Surrogate-model predictions

{"formula": "Pm-3m SrHg(110) on P6422 TaSi2(10-10)", "xc": "surrogate r2SCAN+rVV10", "work of separation [J/m²]": 2}
{"formula": "film of VNi3(101) on In(101)", "xc": "surrogate r2SCAN+rVV10", "work of separation [J/m²]": 3.4}